ML estimates for materials that may not exist (not calculations):

Crystal, Method, Volumetric mass density [g/cm3]
glassy Si0.83Sr0.17O0.915N0.61, an ML model of a learned potential, 3.00
amorphous Si93Sc7 oxide, an ML model of a learned potential, 2.24
amorphous Sb oxynitride with 36% N, an ML model of a learned potential, 5.06
glassy Si25S32Se43, an ML model of a learned potential, 2.58
amorphous As93La7 oxynitride with 27% N, an ML model of a learned potential, 4.22
glassy Mg0.55Si0.4Ta0.05O0.816N0.439, an ML model of a learned potential, 3.26
glassy Sb35S43Se22, an ML model of a learned potential, 4.40
glassy Ti0.58Si0.42O1.106N0.596, an ML model of a learned potential, 3.62
glassy As21Ge17Se44S18, an ML model of a learned potential, 3.72
glassy Ga19Si12Te69, an ML model of a learned potential, 4.91
amorphous As82Al18 oxynitride with 14% N, an ML model of a learned potential, 3.69
glassy As49Ge21Se16Si14, an ML model of a learned potential, 4.36
glassy 43.7Al2O3–24.4La2O3–31.9SrO (mol%), an ML model of a learned potential, 4.32
glassy Ge53Ga6Se41, an ML model of a learned potential, 4.74
amorphous Sb68Se24Te8, an ML model of a learned potential, 5.87
amorphous As86Al14 oxynitride with 19% N, an ML model of a learned potential, 3.79
amorphous Ge7Sb3Te72Se18, an ML model of a learned potential, 5.43
glassy Si0.79La0.17Ti0.04O1.018N0.598, an ML model of a learned potential, 3.43
glassy Ga16S84, an ML model of a learned potential, 2.38
glassy Sr0.5Si0.5O1.072N0.285, an ML model of a learned potential, 3.69
glassy Si11Se67Te22, an ML model of a learned potential, 4.24
glassy Si0.88La0.12O1.203N0.491, an ML model of a learned potential, 3.07
glassy As17Ge10S73, an ML model of a learned potential, 2.51
glassy Ge22Si25S17Se36, an ML model of a learned potential, 3.26
glassy Y0.52Si0.48O1.421N0.212, an ML model of a learned potential, 4.04
glassy 98SiO2–2Ta2O5 (mol%), an ML model of a learned potential, 2.39
glassy 49.1SiO2–19.8Y2O3–21.6SrO–9.6TiO2 (mol%), an ML model of a learned potential, 3.84
glassy 61SiO2–39SrO (mol%), an ML model of a learned potential, 3.24
glassy Sr0.7Si0.25Ta0.05O0.747N0.385, an ML model of a learned potential, 4.32
glassy Ge8Si8As4Se80, an ML model of a learned potential, 3.80
glassy Sb25Ge12Se63, an ML model of a learned potential, 4.72
glassy As49Ga6Te34S11, an ML model of a learned potential, 4.90